# Surrogate-model predictions for known or invented materials (not first-principles results)

Rh5Ni6Cu10Zn9 (space group P3m1) by ML-r2SCAN → reflectance (λ = 650 nm) 63.4 %
CuLa8Si2 (space group C2/m) by ML-r2SCAN → reflectance (λ = 650 nm) 61.1 %
NbRe3 (space group P2/m) by ML-r2SCAN → reflectance (λ = 650 nm) 59.1 %
SrLaIr2Al (space group Imm2) by ML-r2SCAN → reflectance (λ = 650 nm) 47.8 %
Ag5Ca6P (space group Immm) by ML-r2SCAN → reflectance (λ = 650 nm) 55.7 %
ScGe2Al (space group Ama2) by ML-r2SCAN → reflectance (λ = 650 nm) 61.5 %
Ti4YN5 (space group C2/m) by ML-r2SCAN → reflectance (λ = 650 nm) 72.9 %
Ga6RhMg5 (space group Immm) by ML-r2SCAN → reflectance (λ = 650 nm) 69.5 %
strontium monogermanide (space group Cmcm) by ML-r2SCAN → reflectance (λ = 650 nm) 38.1 %
AgSb5 (space group Cmmm) by ML-r2SCAN → reflectance (λ = 650 nm) 82.7 %
V9C4Se8 (space group R-3m) by ML-r2SCAN → reflectance (λ = 650 nm) 46.6 %
SLa2Zn8 (space group Immm) by ML-r2SCAN → reflectance (λ = 650 nm) 59.8 %
Pd8Ag6In2Zr2Ba (space group I4/mmm) by ML-r2SCAN → reflectance (λ = 650 nm) 55.5 %
VMnPdPt (space group Cm) by ML-r2SCAN → reflectance (λ = 650 nm) 57.3 %
InMg2Zn5 (space group I4/mmm) by ML-r2SCAN → reflectance (λ = 650 nm) 90.0 %
Nb3Ag2Sr2 (space group Pmmm) by ML-r2SCAN → reflectance (λ = 650 nm) 54.8 %
Mn2Al3Ga3P (space group Pmm2) by ML-r2SCAN → reflectance (λ = 650 nm) 56.7 %
Al4GaCd (space group Cmcm) by ML-r2SCAN → reflectance (λ = 650 nm) 88.1 %
Lu2InSi2 (space group Pbam) by ML-r2SCAN → reflectance (λ = 650 nm) 56.2 %
ErCoTl (space group P63/mmc) by ML-r2SCAN → reflectance (λ = 650 nm) 56.0 %
AuIrY2N (space group P4/mmm) by ML-r2SCAN → reflectance (λ = 650 nm) 52.2 %
Pd2Ag2Al3 (space group Cmcm) by ML-r2SCAN → reflectance (λ = 650 nm) 59.5 %
Au2Ir2Al2HfSr12 (space group Pmma) by ML-r2SCAN+rVV10 → reflectance (λ = 650 nm) 53.9 %
PtPd6AgS8 (space group P-4) by ML-r2SCAN → reflectance (λ = 650 nm) 45.0 %
In12AgY4 (space group Im-3m) by ML-r2SCAN → reflectance (λ = 650 nm) 69.0 %
Mo12Ga4V3Ta3Nd2 (space group C2/m) by ML-r2SCAN → reflectance (λ = 650 nm) 58.8 %
LaIr4In2Sn4 (space group P-43m) by ML-r2SCAN → reflectance (λ = 650 nm) 46.9 %
Al3NiZr3Ge2 (space group P-62m) by ML-r2SCAN → reflectance (λ = 650 nm) 52.4 %
In2Sn2Sr (space group I4/mmm) by ML-r2SCAN → reflectance (λ = 650 nm) 58.6 %
In4Ir3MgY2 (space group P-4m2) by ML-r2SCAN → reflectance (λ = 650 nm) 55.6 %
CuHfMg14 (space group Amm2) by ML-r2SCAN → reflectance (λ = 650 nm) 80.8 %
Rh6FeMn3 (space group Cm) by ML-r2SCAN → reflectance (λ = 650 nm) 67.3 %